Estimates, from a fitted model

ML-estimated forbidden gap [electron volts]:
Ga4GeSe7 = 2.48
RbAlH4 = 6.17
BaCd3P8I2 = 1.78
Sr6PtO8 = 2.51
Ta2Pt3Se6.4S1.6 (Pbam) = 0.72
BaCuClSe = 2.86
Li2SiTe3 = 1.83
Bi8I2O11 = 2.56
Re0.98W0.02STe = 0.96
Sm3In0.9Bi0.1Sn0.5S7 = 2.13
Ir0.67S1.9Se0.1 = 1.51
KCaAlCl6 (P-31c) = 7.24
Nd4FeBi2S10 = 0.88
Na2.82K0.18Sb (P6_3/mmc) = 1.14
Rb3As2O2F9 = 5.87
MgSe0.99S0.01 = 4.69